Task: estimate the ML-r²SCAN on a learned potential's paths result for migration of the indium vacancy in hexagonal Ta7In14Sn2Ge in P6222, no. 180 (path: the easiest).
Answer: diffusion barrier 0.7 eV

Q: What does ML-r²SCAN+U on a learned potential's paths give for migration of the calcium vacancy in monoclinic Ca2Mn(PO4)2 in P21/c, no. 14 (ion charge: 2, path: the easiest)?
A: The diffusion barrier is 1.7 eV.